A machine-learned model estimated all of the following values to approximate the stated functional; they are not calculations or measurements. Some random noise has been added.

Property: interstitial-to-cluster binding energy; system: a monovacancy with one Sb substituted in its first shell in diamond-cubic Ge (Fd-3m) after capturing a single Au interstitial (remark: all defects neutral); ML-hybrid DFT (HSE06) value: 4.1 eV.
The entry for interstitial Fe next to interstitial Ta in diamond cubic Si (Fd-3m) records the ML-hybrid DFT (HSE06) pairing energy (positive if bound) for neutral pair from neutral constituents as 1.51 eV.
ML-hybrid DFT (HSE06) binding energy of the complex for neutral defects (positive means attraction) for Sn on Ge's site next to interstitial Ru in zinc-blende SiGe (F-43m, an ordered alloy): 0.0 eV.
The E_bind (neutral pair from neutral constituents, energy released on pairing) obtained with ML-hybrid DFT (HSE06) for interstitial F next to interstitial Zn in diamond cubic Si (Fd-3m) is about 0.6 eV.
The ML-hybrid DFT (HSE06) functional places the binding energy (positive if they attract) (between neutral defects) for the (Pd_Si + S_Si) complex in zinc-blende SiGe (F-43m, an ordered alloy) at 1.6 eV.
Applied to a Re_Si-Nbᵢ pair in Si, ML-hybrid DFT (HSE06) gives the binding energy of the complex (energy released on pairing) for neutral pair from neutral constituents as 2.1 eV.
The ML-hybrid DFT (HSE06) value of the capture energy (drop in energy on adding one neutral interstitial to the neutral cluster) for diamond-cubic Ge (Fd-3m) containing the Fe interstitial attached to a cluster of three In substituted next to a vacancy is about 1.5 eV.
